According to ML-r2SCAN, Np2PuS6 (space group Immm) has a ΔEf of -1.89 eV atom⁻¹. According to ML-r2SCAN+rVV10, (H3O)BrO3 (space group Pna21) has a predicted band gap of 4.19 eV. At the ML-r2SCAN+rVV10 level, the (100) facet of AlAsS4 (space group I222) shows an ionisation energy of 6.42 eV. According to ML-r2SCAN with HSE06 band edges, N substituting for O (N_{O}) in ScAlCO (space group P63mc) (growth conditions most conducive to defect formation) (remark: further charges may be stable) has a formation energy with the Fermi level at midgap of 0.74 eV. At the ML-r2SCAN+rVV10 with HSE06 band edges level, the cubic Na (100)/orthorhombic Sr3Sn2O7 (100) interface (remark: this method failed a lab check) shows a Schottky barrier to the conduction band of 0.18 eV. At the ML-r2SCAN level, ScCa2 (space group I4/mmm) shows an electron-phonon resistivity at 300 K of 33.4 μΩ·cm. At the ML-r2SCAN level, RuB2 on InGaP2(001) shows a specific interfacial energy of 1.32 J/m². At the ML-PBEsol level, the (213) facet of Pd2Si (palladium silicide) (space group I4/mmm) shows an E_vac − EF of 4.82 eV.